Every entry in this file is a machine-learned estimate of what the listed functional would return, not a calculated or measured result. Some random noise has been added.

Estimated segregation energy (dopant energy at the best interface site minus that inside the semiconductor) for a single Ru interstitial at the Pb/Si(110) interface (remark: an idealized interface) (estimated r2SCAN): -1.3 eV.
For a system consisting of amorphous La2O3 on Si(001) with an extra Au atom between lattice sites at the interface (remark: an idealized interface; a learned potential made the glass), the estimated r2SCAN interface segregation energy (referenced to the dopant inside the semiconductor, negative if the best interface site attracts it) is -0.5 eV.
Using estimated r2SCAN, we find that the best-site segregation energy (interface minus semiconductor interior) for the Mg2La/Si(111) heterointerface hosting the Ge-on-Si substitution (remark: an idealized interface) is about -0.50 eV.
Our estimated r2SCAN estimate of the solute segregation energy (energy with the dopant at its preferred interface site less that with it in the semiconductor) for the Mg_Si substitutional defect at the interface of TiCu (relaxed from COD 1524654) on Si(001) (remark: an idealized interface) is -2.97 eV.
Property: dopant segregation energy (best interface site relative to the semiconductor interior, negative if the interface is preferred); system: the C-on-Si substitution at the Si(001) face beneath a layer of Cd (hcp) (remark: an idealized interface); estimated r2SCAN value: about -0.4 eV.
The bulk-to-interface transfer energy (dopant energy at the best interface site minus that in the semiconductor) obtained with estimated r2SCAN for an extra Ru atom between lattice sites at the interface between Rh2Ge (Co2Si type) and SiGe(001) (remark: an idealized interface) is -3.2 eV.
The bulk-to-interface transfer energy (dopant energy at the best interface site minus that in the semiconductor) that estimated r2SCAN assigns to a single Mo interstitial sitting between the Cd film and the Ge(001) surface (remark: an idealized interface) is about -1.44 eV.
Entry for one Ag atom in an interstitial position located at the Si(110)/AuZn boundary (remark: an idealized interface): estimated r2SCAN bulk-to-interface segregation energy = -2.6 eV.
Density functional theory with estimated r2SCAN puts the segregation energy (final minus initial energy as the dopant leaves the semiconductor interior for the best interface site) for a single Cr interstitial at the interface of Ca5Ge3 on Si(110) (remark: an idealized interface) at -0.9 eV.
The dopant segregation energy (best interface site relative to the semiconductor interior, negative if the interface is preferred) for an interstitial Cu atom at the junction of ScRh (relaxed from COD 2310892) and Si(001) (remark: an idealized interface), according to estimated r2SCAN, is -1.67 eV.
Turning to a substitutional P atom at the interface that Ge(001) forms with Ni2Ga3 (remark: an idealized interface), the estimated r2SCAN solute segregation energy (energy with the dopant at its preferred interface site less that with it in the semiconductor) amounts to about -1.1 eV.
Entry for O at an interstitial site at the interface that Ge(001) forms with ZrSi (remark: an idealized interface): estimated r2SCAN segregation energy (final minus initial energy as the dopant leaves the semiconductor interior for the best interface site) = about -2.54 eV.
In estimated r2SCAN, the segregation energy (dopant energy at the best interface site minus that inside the semiconductor) associated with an interface between Cd (hcp) and Ge(001) containing Si on the Ge sublattice (remark: an idealized interface) is 0.36 eV.
The interfacial dopant segregation energy for a single P atom replacing Si where RhGe meets Si(001) (remark: an idealized interface), according to estimated r2SCAN, is -0.57 eV.
For the segregation energy (dopant energy at the best interface site minus that inside the semiconductor) for the Bi-on-Si substitution at the Si(001) face beneath a layer of BaSi (remark: an idealized interface), the estimated r2SCAN value is about -1.6 eV.
